Estimates for ideal, clean interfaces

ML-estimated r2SCAN+rVV10 predicts that cubic Li$_{2}$S (111) on top of fluorite CaF$_{2}$ (110) has an ideal work of separation (W$_{sep}$) of 0.65 J m⁻².
ML-estimated r2SCAN+rVV10 predicts that cubic MgAl$_{2}$O$_{4}$ (100) on top of tetragonal LaOCl (001) has an ideal work of separation (W$_{sep}$) of 1.34 J m⁻².
ML-estimated r2SCAN+rVV10 predicts that hexagonal WN (0001) on top of cubic CaSe (100) (remark: this method failed a lab check: work of separation) has an ideal work of separation (W$_{sep}$) of 1.25 J m⁻².
ML-estimated r2SCAN+rVV10 gives F-43m ZnS(100) on P4/nmm LaCuOS(001) an ideal work of separation (W$_{sep}$) of 1.49 J m⁻².
ML-estimated r2SCAN+rVV10 gives trigonal Rb$_{2}$PtC$_{2}$ (10$\bar{1}$0) on top of cubic CuCl (110) an ideal work of separation (W$_{sep}$) of 0.49 J m⁻².
ML-estimated r2SCAN+rVV10 predicts that cubic V$_{3}$Sb (110) on top of B2 YAg (100) has an ideal work of separation (W$_{sep}$) of 3.26 J m⁻².
ML-estimated r2SCAN+rVV10 predicts that P63/mmc Ti(0001) on Fd-3m ZrW2(110) has an ideal work of separation (W$_{sep}$) of 5.01 J m⁻².
ML-estimated r2SCAN+rVV10 gives CrB-type NiB (110) on top of cubic ScAl$_{3}$ (100) an ideal work of separation (W$_{sep}$) of 3.8 J m⁻².
ML-estimated r2SCAN+rVV10 predicts that Pnma Pd3B(010) on F-43m ZnS(110) (remark: this method failed a lab check: work of separation) has an ideal work of separation (W$_{sep}$) of 1.18 J m⁻².
ML-estimated r2SCAN+rVV10 predicts that orthorhombic Ru$_{5}$Si$_{3}$ (110) on top of hexagonal Zn (0001) has an ideal work of separation (W$_{sep}$) of 3.08 J m⁻².
ML-estimated r2SCAN+rVV10 predicts that cubic TbHg (110) on top of α-CdP$_{2}$ (110) (remark: this method failed a lab check: work of separation) has an ideal work of separation (W$_{sep}$) of 1.73 J m⁻².
ML-estimated r2SCAN+rVV10 gives hexagonal ZrNi$_{3}$ (10$\bar{1}$1) on top of orthorhombic Ba$_{2}$ZnAs$_{2}$ (110) (remark: this method failed a lab check: work of separation) an ideal work of separation (W$_{sep}$) of 1.59 J m⁻².
ML-estimated r2SCAN+rVV10 predicts that half-Heusler YNiSb (100) on top of tetragonal MgF$_{2}$ (110) has an ideal work of separation (W$_{sep}$) of 0.76 J m⁻².
ML-estimated r2SCAN+rVV10 gives α-V$_{2}$C (010) on top of hexagonal Hf (10$\bar{1}$0) an ideal work of separation (W$_{sep}$) of 4.88 J m⁻².
ML-estimated r2SCAN+rVV10 gives Im-3m Li(110) on I4/mmm Mn2Au(110) an ideal work of separation (W$_{sep}$) of 1.89 J m⁻².
ML-estimated r2SCAN+rVV10 predicts that Fm-3m HoS(100) on Pm-3m TlCl(100) (remark: this method failed a lab check: work of separation) has an ideal work of separation (W$_{sep}$) of 0.54 J m⁻².